Estimates only: a machine-learned model predicted what each named method would give, and no value below is a calculation or measurement. Some random noise has been added.

For an interface holding 12.7 atoms of Cl per square nanometre between Pt(001) and delafossite-type PtCoO2(11-20) (remark: not checked against measurements), the relaxed separation energy per unit area at the ML-estimated r2SCAN level of theory is 1.4 J/m².
The ML-estimated r2SCAN prediction for the relaxed separation energy per unit area of Sn(100) deposited over Si impurities at 1.2e15 cm⁻² on SnO(001) (litharge structure) (remark: not checked against measurements) is 0.44 J/m².
Note that the ML-estimated r2SCAN+rVV10 relaxed separation work (lower of the values for leaving the impurity on the film or on the substrate) for In(101) in contact with C54-type TiSi2(010) across an interface containing a sheet density of 3.7e14 Cl atoms per cm² (remark: this method has passed no lab check, and failed one on pairs that react) is 0.99 J/m2.
The relaxed work of adhesion obtained with ML-estimated r2SCAN+rVV10 for RuAl(110) on baddeleyite-type ZrO2(111) with Mn at a coverage of 0.62 ML between them (remark: this method failed a lab check: a work of adhesion's change between two substrates) is about 2.4 J/m².
Using ML-estimated r2SCAN+rVV10, we find that the separation energy per unit area (after relaxation, impurity kept on the side that minimizes the energy) for Al-ended Ti2AlC(0001) (211 MAX structure) covered first with N at 0.86 monolayer coverage and then with Pb(111) (remark: this method has passed no lab check, and failed one on pairs that react) is 0.48 J/m².
The entry for an interface holding Cl at an areal density of 5.0 nm^-2 between Ir(111) and M′-fergusonite-type YTaO4(010) (remark: this method failed a lab check: a work of adhesion's change between two substrates) records the ML-estimated r2SCAN+rVV10 work of separation after relaxation as 0.4 J/m2.
The ML-estimated r2SCAN+rVV10 value of the relaxed separation work (lower of the values for leaving the impurity on the film or on the substrate) for NiAl(110) bonded to NiSi(111) (MnP structure) with 2.6e14 B atoms per square centimetre in between (remark: this method has passed no lab check, and failed one on pairs that react) is about 3.1 J/m².
Result for HfC(001) (rock salt structure) covered first with F at an areal density of 7.5 nm^-2 and then with Ag(001) (remark: this method has passed no lab check, and failed one on pairs that react), ML-estimated r2SCAN+rVV10 level, relaxed separation work (lower of the values for leaving the impurity on the film or on the substrate): 1.4 J/m².
Our ML-estimated r2SCAN+rVV10 estimate of the work of separation (relaxed, with the impurity staying on whichever surface gives the lower energy) for Ag(111) in contact with W2C(111) (ζ-Fe2N structure) across an interface containing Cl at 12.2 atoms per nm² (remark: this method has passed no lab check, and failed one on pairs that react) is 1.5 J/m².
This section concerns the Ca(001)-on-Ga2O3(100) (β-gallia structure) interface carrying 1.50 ML of H (remark: not checked against measurements), whose relaxed work of separation (impurity left on the energetically preferred surface) in ML-estimated r2SCAN is 0.88 J/m2.
With the ML-estimated r2SCAN functional, the relaxed separation work (lower of the values for leaving the impurity on the film or on the substrate) for the Pd(111)/In2O3(11-20) (corundum structure) junction incorporating 6.5 atoms of N per square nanometre (remark: not checked against measurements) works out to about 0.56 J/m².
According to ML-estimated r2SCAN+rVV10, the relaxed separation energy per unit area for the Au(001)/HfO2(111) (baddeleyite structure) boundary decorated with 1/4 ML of B (remark: this method failed a lab check: a work of adhesion's change between two substrates) equals 1.3 J/m2.
Result for an interface holding 1.1e15 P atoms per square centimetre between Ni(001) and lithium niobate-type LiTaO3(11-20) (remark: this method failed a lab check: a work of adhesion's change between two substrates), ML-estimated r2SCAN+rVV10 level, relaxed separation energy per unit area: 1.0 J/m².
Next is V(110) deposited over B impurities at 1.4e15 cm⁻² on V-ended SrVO3(001) (cubic perovskite structure) (remark: this method has passed no lab check, and failed one on pairs that react), where ML-estimated r2SCAN+rVV10 puts the relaxed work of separation at 2.3 J/m2.
Using ML-estimated r2SCAN, we find that the relaxed work of separation (impurity left on the energetically preferred surface) for Sn(100) on NbC(001) (rock salt structure) with H at a coverage of 1.00 ML where the two meet (remark: not checked against measurements) is about 0.6 J/m².
The relaxed adhesion energy (work per area to split the interface, minimized over which surface keeps the impurity) that ML-estimated r2SCAN assigns to the TiAl(101)-on-IrO2(100) (rutile structure) interface carrying Cr at 12.7 atoms per nm² (remark: not checked against measurements) is 2.93 J/m².
